Estimates, from a fitted model

compound | ML-estimated bulk modulus [GPa]
Al1 C5 Cl3 Ga1 O5 = 12
magnesium silicide (MgSi2) = 63
ytterbium ruthenium phosphide (YbRu4P12) = 170
titanium lithium oxide (TiLiO) (Pmmn) = 110
Co2Fe0.95Ru0.05Si = 240
SrTe0.2Se0.8 = 44
Au0.32Pd0.68Hf2 intermetallic (P-3m1) = 140
thulium niobium oxide (Tm4Nb4O11) = 180
manganese chloride (MnCl4) = 13
cerium rhodium nitride (CeRh3N) (Pm-3m) = 200
Mn2.43Fe0.47Ca0.114Sr0.006Al1.98Si3O12 = 180
O4Te0.0624Ti0.9776Zn1.92 = 160
zinc oxide (Zn2O) = 79
Ge2 In1 Li1 O6 = 100
barium aluminum ruthenium oxide (Ba6AlRu2O12) = 100
Fm-3m TaY0.7425Ag0.2475 = 100